Neural-network predictions for materials that may not exist (not first-principles results)

ML-HSE06 hybrid DFT run on AlAs₂K₂Na (Ibam) finished: estimated VBM–CBM gap = 2.00 eV